double-layer VNi₂Te₃ by ML-r2SCAN+rVV10 (remark: this method failed a lab check) -> work of separation W_sep 0.36 J/m2
Sr₂SnO₄ in #62 by ML-r2SCAN -> ε_elec from r2SCAN 3.2
In₀.₂₅Al₀.₇₅As₀.₅₆₂₅P₀.₄₃₇₅/In₀.₃₁₂₅Ga₀.₆₈₇₅As₀.₃₁₂₅P₀.₆₈₇₅ heterostructure on GaAs₀.₅P₀.₅(110) by ML-HSE06 + SOC (remark: this method failed a lab check) -> valence band offset Ev(In₀.₂₅Al₀.₇₅As₀.₅₆₂₅P₀.₄₃₇₅) − Ev(In₀.₃₁₂₅Ga₀.₆₈₇₅As₀.₃₁₂₅P₀.₆₈₇₅) -0.3 eV
Ag₂ZnSnSeS₃ in #1 by ML-HSE06 -> predicted band gap Eg 1.5 eV
La2MgFeO6 in P-1 by ML-r2SCAN+U -> E_f -3.0 eV/atom
Sc3N2S in P63/mmc, (10-11) surface by ML-r2SCAN -> surface formation energy 1.6 J/m2
MnCd₂Sn₂O₇ in #141 by ML-r2SCAN -> E_f -1.7 eV/atom
Na₂HgSiSe₄ in #121, (112) surface plane, from the bulk band edges by ML-HSE06 -> ionization potential (IP) 6.0 eV
PbTiO₃/LaScO₃ heterostructure on LaScO₃(001) by an ML model of a dielectric-dependent hybrid + SOC (remark: this method failed a lab check) -> valence band offset Ev(PbTiO₃) − Ev(LaScO₃) 1.1 eV
Sc₂GaSi₂ in #127, (101) surface plane by ML-r2SCAN+rVV10 -> surface formation energy 1.4 J/m2
a-Si-Sb-As-In (32 at.% Sb, 24 at.% As and 5 at.% In, balance Si) by ML-r2SCAN (remark: a learned potential made the glass) -> ε(0) 22
HoEr2N3 in P-1 by ML-r2SCAN -> mh* 0.5 m0
tetragonal GeO₂ (100) deposited on cubic CdS (110) by ML-r2SCAN+rVV10 with HSE06 band edges -> valence band offset Ev(GeO₂) − Ev(CdS) -2.2 eV
LuTiO₃Cl in #12, temperature: 300 by ML-r2SCAN -> κL (avg., isotopically pure, 300 K, r2SCAN-BTE) 4 W/m·K
SrS₂F₁₀ in #15 by ML-r2SCAN+rVV10 -> mh* 9 m0
ZnSnSbP in #160, (101̄4) surface plane by ML-r2SCAN+rVV10 -> surface formation energy 0.6 J/m2
amorphous Hf58Al42 oxynitride with 11% N by ML-r2SCAN with HSE06's shift (remark: a learned potential made the glass; this method failed a lab check) -> predicted E_Tauc 4.6 eV
PuFe₂Si₂ in #11 by ML-r2SCAN -> bare plasma frequency ωpl 1.9 eV
BaCa2Al2N4 in Pnna by ML-r2SCAN -> E_f -1.2 eV/atom
cubic LuRh₂ (100) deposited on rhombohedral KErS₂ (0001) by ML-r2SCAN+rVV10 with HSE06 band edges (remark: this method failed a lab check; 4f levels left out) -> Ec − EF at the interface 2.1 eV
SrZnTi2O6 in C2/c, (110) surface by ML-r2SCAN -> ionization potential (IP) 6.6 eV
CsNpWO₆ in #74 by ML-r2SCAN -> CBM effective mass 1.5 m0
AlZn₈B₃Sb₈Br₄ in #9 by ML-r2SCAN -> mh* 0.5 m0
Ge₇Se₁₂S₂ in #82 by ML-HSE06 -> high-frequency dielectric constant ε∞ 5.3
BaAgScF₆ in #102 by ML-r2SCAN -> static dielectric constant κ 9
SrCo6N4 in P6/mmm by ML-r2SCAN -> elastic shear modulus 70 GPa
Ca3Zn3Sn3SbAs4P3 in Cm, Zn vacancy by ML-DD-RSH-CAM (remark: further charges may be stable) -> transition level ε(+1/0) measured from the VBM 0.0 eV
Mo₃O₇F₂ in #38, (013) surface plane by ML-r2SCAN -> surface formation energy 0.8 J/m2
Li₂AlSi₃ in #44 by ML-r2SCAN -> E_f -0.1 eV/atom
Ti₄CN₃ in #65, (151) surface plane by ML-RPBE -> DFT-RPBE adsorption energy E_ads of O -0.3 eV
Li₉Ca₂ScNF₁₃ in #107 by ML-HSE06 -> predicted band gap Eg 3.9 eV
Sn in #141, Au in dilute solid solution by ML-r2SCAN -> solution energy E_sol (elemental solute reference) 0.1 eV